* Fe5Ta3O15 (P21/c, No. 14): ML-HSE06 estimated band gap 3.16 eV
* NaCu6Pd2O9 (P2/m), neutral Cu vacancy, Cu-rich: ML-r2SCAN+U formation energy 1.94 eV